Properties predicted by machine learning for known or invented materials (not first-principles results).

YZnInTe3 (Pnma) | ML-evGW0 | estimated band gap 1.77 eV
cubic LuPd (100)/trigonal SrZn2P2 (0001) junction | ML-r2SCAN+rVV10 (remark: this method failed a lab check) | work of interfacial separation 2.18 J m-2
MgPO3 (P-1), (001) face, from the bulk band edges | ML-r2SCAN+U | ionisation energy 7.48 eV
amorphous SiO2/HfO2 with an oxide layer of 75% Th and 25% Sc | ML-r2SCAN (remark: a learned potential made the glass; this method failed a lab check; the HfO2 is largely crystalline) | Vt shift -0.336 V
largely disordered ReTl/a-Al2O3 interface | ML-r2SCAN (remark: a learned potential made the glass) | ideal work of separation with unrelaxed surfaces 0.53 J m-2
Ba5V2O10 (Cmc2_1) | ML-HSE06 | high-frequency dielectric constant ε∞ 3.37
amorphous silicon yttrium lanthanum titanium oxide (Y/(Si+Y+La+Ti) = 0.16, La/(Si+Y+La+Ti) = 0.07, Ti/(Si+Y+La+Ti) = 0.05) | ML-r2SCAN (remark: a learned potential made the glass) | E_form -3.12 eV atom⁻¹
Zn(IO3)2 (Pa-3) | ML-r2SCAN and HSE06 | high-frequency dielectric constant ε∞ 3.54
amorphous tantalum aluminum silicon titanium oxide (Al/(Ta+Al+Si+Ti) = 0.2, Si/(Ta+Al+Si+Ti) = 0.15, Ti/(Ta+Al+Si+Ti) = 0.09) | ML-r2SCAN+rVV10 (remark: a learned potential made the glass) | tensile modulus 90 GPa
Cs4MnSb2Br11F (P2_1/c) | ML-r2SCAN+rVV10 | effective mass of holes 1.66 mₑ
Ho3GaSe2 (Immm) | ML-HSE06 (remark: 4f levels left out) | estimated band gap 0.00 eV
CuS (P6_3/mmc) | ML-r2SCAN | G-modulus 24.2 GPa
Hf5Ga2C3 (R-3m) | ML-r2SCAN | electrical resistivity at 300 K 21.1 micro-ohm cm
Mg5V3O8 (R-3m), (11-23) face, from the bulk band edges | ML-HSE06 | ionisation energy 2.86 eV
C8I11F2NPtSe (P-1) | ML-HSE06 | estimated band gap 1.86 eV
PbSn2O5 (Pbam) | ML-r2SCAN | estimated band gap 2.00 eV
Ag (P6_3/mmc), dilute V dopant | ML-r2SCAN | enthalpy of dissolution of the solute from its elemental form 1.08 eV
AgV(SeO4)2 (R-3), (10-14) surface, from the bulk band edges | ML-r2SCAN+U | ionisation energy 7.07 eV
Ag6AuS4 (Cm), neutral S vacancy defect (VS), in the sulfur-rich limit | ML-r2SCAN | formation energy E_f 0.60 eV
a-Ga–Ge–Se (93 at.% Ga, 4 at.% Ge and 3 at.% Se) | ML-r2SCAN with HSE06's shift (remark: a learned potential made the glass; this method failed a lab check) | estimated Tauc bandgap Eg 1.00 eV
DyTi3S6 (P6_322) | ML-r2SCAN (remark: 4f levels left out) | estimated band gap 0.00 eV
TaN (11-20) (P-6m2) contact on SiO2 (110) (I-42d) | ML-r2SCAN+rVV10 with HSE06 band edges (remark: this method failed a lab check) | n-type barrier height 3.00 eV
Fe2O3 (R-3c), neutral O vacancy, O-rich | ML-r2SCAN | formation energy E_f 4.12 eV
amorphous Y56Si35Al9 oxide | ML-r2SCAN (remark: a learned potential made the glass) | E_form -3.45 eV atom⁻¹
Rb2CaPbF6 (Fm-3m) | ML-HSE06 (remark: without LO-TO splitting) | highest-frequency Γ mode without LO–TO splitting 467 cm^-1
junction between Ga0.5625Al0.4375Sb and Al0.25In0.75P grown on In0.875Al0.125As(001) | ML-HSE06 + spin-orbit coupling (remark: this method failed a lab check) | hole barrier from Al0.4375Ga0.5625Sb into In0.75Al0.25P 0.86 eV
amorphous silicon tantalum aluminum oxide (Ta/(Si+Ta+Al) = 0.13, Al/(Si+Ta+Al) = 0.04) | ML-r2SCAN (remark: a learned potential made the glass) | E_form -2.93 eV atom⁻¹
AlSi4C4N (P3m1), Nb replacing C (NbC) | ML-HSE06 (remark: further charges may be stable) | (−/0) level relative to the valence band maximum 2.56 eV
Ca2Tm4Mg3Hg9Te20 (P-43m) | ML-r2SCAN and r2SCAN+rVV10 | high-frequency dielectric constant ε∞ 8.7
cubic TiW (110) [bcc (110)] contact on cubic YNiBi (110) | ML-r2SCAN+rVV10 with HSE06 band edges (remark: this method failed a lab check) | n-type barrier height 0.09 eV
Ba3SrTi4O12 (I4mm), Tb replacing Ba (TbBa) | an ML model of the study of a defect (r2SCAN, against HSE06's band edges) (remark: further charges may be stable) | mid-gap defect formation energy in the most favourable chemical-potential limit -1.07 eV
layered double perovskite Cs4CdSb2Cl12 | ML-r2SCAN+rVV10 | effective mass of holes 1.19 mₑ